KNaTeBr6 in I41/a; ML-r2SCAN+rVV10; average electron effective mass 1.68 m₀
glassy W56Zr37Si7 (at.%); ML-r2SCAN (remark: a learned potential made the glass); energy of formation ΔEf 0.18 eV/atom